## Eu₃LuHf₁₃N₂₁ [P2/c]
ML-r2SCAN meta-GGA results
maximum on-site magnetic moment: 6.5 Bohr magnetons